MnCa2Rb3P3 in P4/nmm, #129; ML-DFT-r2SCAN; phonon contribution to the Helmholtz free energy (T = 1000 K) -448 meV atom⁻¹
ZnTa36Si17C18 in Cm, #8; ML-DFT-r2SCAN; electronic density of states at the Fermi level N(EF) 0.322 per eV per atom
Zn3Tl3GdO12 in P21, #4; ML-r2SCAN+SOC; SOC-induced conduction-band spin splitting 0.0 meV
NiW2Se4 in Cmmm; ML-DFT-r2SCAN; atomic volume 19.5 Å³ per atom
GaY3O6 in Cmc21, #36; ML-DFT-r2SCAN; estimated direct-gap volume deformation potential aV -4.01 eV
V2NbO2 in I4/mmm; ML-DFT-r2SCAN; real dielectric function ε1(633 nm) 2.2
LaPC2 in C2/c, at 300 K; ML-DFT-r2SCAN; frequency at 90% cumulative lattice thermal conductivity 157 cm⁻¹
Ti3In2Ba2O10S in Pca21, #29; ML-r2SCAN shifted to the HSE06 gap; optical birefringence at 589 nm 0.063